| crystal | space group | functional | remark | result |
|---|---|---|---|---|
| tetragonal Ti2VCoIr2Al2 | P-4m2, #115 | ML-r²SCAN | - | elastic tensor component C66 82.7 GPa |
| O10H6Cu2N4 | P-421m | ML-r2SCAN+rVV10 shifted to the HSE06 gap | - | direct optical absorption onset E_onset at 1 μm⁻¹ 3.57 eV |
| rhombohedral La2YNb9 | R-3m, #166 | ML-r²SCAN | - | figure of merit ρ_0λ 13.0 ×10⁻¹⁶ Ω m² |
| trigonal ScV6Mg5 | P3m1, #156 | ML-r²SCAN | - | volume 18.3 Å³ per atom |
| trigonal YHfSnB | P-3m1, #164 | ML-r²SCAN | - | lightness in the CIE L*a*b* color space 75.0 |
| hexagonal Ti3Cr12B2Te3N | P6/mmm, #191 | ML-r2SCAN+rVV10 | - | ε_1 at 633 nm 4.4 |
| orthorhombic YPt2Cu7Au3 | Imm2, #44 | ML-r²SCAN | - | ε_2 at 2 eV excluding the intraband (Drude) term 16.7 |
| R-3m Sb(0001) on Pnma Sb2S3(101) | - | ML-r2SCAN+rVV10 with HSE06 band edges | this method failed a lab check | φ_Bp 1.57 eV |